Estimated by a model fitted to DFT

{"compound": "Hf0.5Zr0.5O2 in hafnia's polar orthorhombic form, with Hf and Zr in alternate (001) planes", "system": "Mg_Zr substitution next to an oxygen interstitial", "method": "ML-estimated HSE06", "reaction energy gain for Mg_Zr(-2) + O_i(0) → Mg_Zr–O_i(-2) [eV]": 0.49}